## RhPd2Te6 [C2/m]
ML-r²SCAN+rVV10 results
mean atomic volume: 25.2 Å3/atom

## LuPuNp3H13 [P-42m]
ML-DFT (r2SCAN) results
mean atomic volume: 10.6 Å3/atom

## CuLa3Sr3AlTe8 [P-4]
ML-r²SCAN+rVV10 results
mean atomic volume: 33.8 Å3/atom

## NbZn2Te4Pt3 [No. 15]
ML-DFT (r2SCAN) results
mean atomic volume: 23.4 Å3/atom

## Rb4SeS [No. 12]
ML-r²SCAN+rVV10 results
mean atomic volume: 40.2 Å3/atom

## CsLa4InTe4 [No. 10]
ML-DFT (PBEsol) results
mean atomic volume: 37.0 Å3/atom

## Co4GaSb [P-62m]
ML-DFT (r2SCAN) results
mean atomic volume: 13.8 Å3/atom

## Y2CrTaN5 [P21]
ML-DFT (r2SCAN) results
mean atomic volume: 12.4 Å3/atom

## copper(II) tantalate (CuTa2O6) [No. 14]
ML-hybrid DFT (HSE06) results
mean atomic volume: 11.4 Å3/atom

## Li2CdSiO4 [No. 121]
ML-DFT (r2SCAN) results
mean atomic volume: 10.7 Å3/atom

## Ca3Pd2CuGa3 [P-62m]
ML-DFT (r2SCAN) results
mean atomic volume: 19.6 Å3/atom

## FrAc4Ag3F12 [No. 204]
ML-DFT (r2SCAN) results
mean atomic volume: 20.4 Å3/atom